ML estimates for known or invented materials (not first-principles results).

Formula & Method & Remark & Shift in threshold voltage [V] \\
\hline
a-SiO$_{2}$/a-HfO$_{2}$ (oxide layer: 75% Lu + 25% Pr) & ML-DFT-r2SCAN & a learned potential made the glass; this method failed a lab check; the HfO2 is largely crystalline & -0.337 \\
a-SiO$_{2}$/a-HfO$_{2}$ (oxide layer: 75% Y + 25% Sm) & ML-DFT-r2SCAN & a learned potential made the glass; this method failed a lab check; the HfO2 is largely crystalline & -0.420 \\
amorphous SiO2/HfO2 with an oxide layer of 75% Mg and 25% Mo & ML-DFT-r2SCAN & a learned potential made the glass; this method failed a lab check; the HfO2 is largely crystalline & -0.279 \\
amorphous SiO2/HfO2 with an oxide layer of Sn, at 10.9×10¹⁴ cations/cm² & ML-DFT-r2SCAN & a learned potential made the glass; this method failed a lab check; the HfO2 is largely crystalline & -0.016 \\
amorphous SiO2/HfO2 with an oxide layer of 75% Ge and 25% Eu & ML-DFT-r2SCAN & a learned potential made the glass; this method failed a lab check; the HfO2 is largely crystalline & -0.176 \\
amorphous SiO2/HfO2 with an oxide layer of 75% Sn and 25% P & ML-DFT-r2SCAN & a learned potential made the glass; this method failed a lab check; the HfO2 is largely crystalline & -0.159 \\
amorphous SiO2/HfO2 with an oxide layer of 75% Eu and 25% Lu & ML-DFT-r2SCAN & a learned potential made the glass; this method failed a lab check; the HfO2 is largely crystalline & -0.379 \\
amorphous SiO2/HfO2 with an oxide layer of 75% Pa and 25% V & ML-DFT-r2SCAN & a learned potential made the glass; this method failed a lab check; the HfO2 is largely crystalline & -0.258 \\
a-SiO$_{2}$/a-HfO$_{2}$ (oxide layer: 75% Fr + 25% Bi) & ML-DFT-r2SCAN & a learned potential made the glass; this method failed a lab check; the HfO2 is largely crystalline & -1.814 \\
amorphous SiO2/HfO2 with an oxide layer of 75% Nd and 25% Ta & ML-DFT-r2SCAN & a learned potential made the glass; this method failed a lab check; the HfO2 is largely crystalline & -0.426 \\
amorphous SiO2/HfO2 with an oxide layer of 50% Lu and 50% P & ML-DFT-r2SCAN & a learned potential made the glass; this method failed a lab check; the HfO2 is largely crystalline & -0.267 \\
a-SiO$_{2}$/a-HfO$_{2}$ (oxide layer: 75% Sr + 25% Pm) & ML-DFT-r2SCAN & a learned potential made the glass; this method failed a lab check; the HfO2 is largely crystalline & -1.038 \\
a-SiO$_{2}$/a-HfO$_{2}$ (oxide layer: 50% Ba + 50% Th) & ML-DFT-r2SCAN & a learned potential made the glass; this method failed a lab check; the HfO2 is largely crystalline & -0.938 \\
amorphous SiO2/HfO2 with an oxide layer of 50% B and 50% Mo & ML-DFT-r2SCAN & a learned potential made the glass; this method failed a lab check; the HfO2 is largely crystalline & -0.224 \\
a-SiO$_{2}$/a-HfO$_{2}$ (oxide layer: 75% Ba + 25% Li) & ML-DFT-r2SCAN & a learned potential made the glass; this method failed a lab check; the HfO2 is largely crystalline & -1.304 \\
a-SiO$_{2}$/a-HfO$_{2}$ (oxide layer: 50% Mg + 50% Sr) & ML-DFT-r2SCAN & a learned potential made the glass; this method failed a lab check; the HfO2 is largely crystalline & -0.820 \\
a-SiO$_{2}$/a-HfO$_{2}$ (oxide layer: 75% Ba + 25% Nd) & ML-DFT-r2SCAN & a learned potential made the glass; this method failed a lab check; the HfO2 is largely crystalline & -1.200 \\
a-SiO$_{2}$/a-HfO$_{2}$ (oxide layer: 75% Tl + 25% Sc) & ML-DFT-r2SCAN & a learned potential made the glass; this method failed a lab check; the HfO2 is largely crystalline & -1.001 \\
a-SiO$_{2}$/a-HfO$_{2}$ (oxide layer: 75% Nb + 25% Y) & ML-DFT-r2SCAN & a learned potential made the glass; this method failed a lab check; the HfO2 is largely crystalline & -0.183 \\
amorphous SiO$_{2}$/HfO$_{2}$ with a dipole layer of Te oxide & ML-DFT-r2SCAN & a learned potential made the glass; this method failed a lab check; the HfO2 is largely crystalline & -0.913 \\
a-SiO$_{2}$/a-HfO$_{2}$ (oxide layer: 75% Pr + 25% In) & ML-DFT-r2SCAN & a learned potential made the glass; this method failed a lab check; the HfO2 is largely crystalline & -0.521 \\
amorphous SiO2/HfO2 with an oxide layer of 75% Y and 25% Ho & ML-DFT-r2SCAN & a learned potential made the glass; this method failed a lab check; the HfO2 is largely crystalline & -0.377 \\
a-SiO$_{2}$/a-HfO$_{2}$ (oxide layer: 50% Ge + 50% Sn) & ML-DFT-r2SCAN & a learned potential made the glass; this method failed a lab check; the HfO2 is largely crystalline & -0.062 \\
a-SiO$_{2}$/a-HfO$_{2}$ (oxide layer: 50% La + 50% Zr) & ML-DFT-r2SCAN & a learned potential made the glass; this method failed a lab check; the HfO2 is largely crystalline & -0.400 \\
amorphous SiO2/HfO2 with an oxide layer of 75% Tm and 25% Pa & ML-DFT-r2SCAN & a learned potential made the glass; this method failed a lab check; the HfO2 is largely crystalline & -0.142 \\
a-SiO$_{2}$/a-HfO$_{2}$ (oxide layer: 75% Gd + 25% La) & ML-DFT-r2SCAN & a learned potential made the glass; this method failed a lab check; the HfO2 is largely crystalline & -0.506 \\
a-SiO$_{2}$/a-HfO$_{2}$ (oxide layer: 75% Nb + 25% Te) & ML-DFT-r2SCAN & a learned potential made the glass; this method failed a lab check; the HfO2 is largely crystalline & -0.476 \\
a-SiO$_{2}$/a-HfO$_{2}$ (oxide layer: 75% Mo + 25% Mg) & ML-DFT-r2SCAN & a learned potential made the glass; this method failed a lab check; the HfO2 is largely crystalline & -0.246 \\
amorphous SiO$_{2}$–HfO$_{2}$ dielectric stack whose Cs–Sc–O interlayer contains 3.6×10¹⁴ cations per square centimetre (50% Cs and 50% Sc) & ML-DFT-r2SCAN & a learned potential made the glass; this method failed a lab check; the HfO2 is largely crystalline & -1.089 \\
a-SiO$_{2}$/a-HfO$_{2}$ (oxide layer: 50% Ga + 50% Nb) & ML-DFT-r2SCAN & a learned potential made the glass; this method failed a lab check; the HfO2 is largely crystalline & 0.001 \\
amorphous SiO2/HfO2 with an oxide layer of 50% Lu and 50% Sr & ML-DFT-r2SCAN & a learned potential made the glass; this method failed a lab check; the HfO2 is largely crystalline & -0.751 \\
a-SiO$_{2}$/a-HfO$_{2}$ (oxide layer: 75% V + 25% Al) & ML-DFT-r2SCAN & a learned potential made the glass; this method failed a lab check; the HfO2 is largely crystalline & -0.069 \\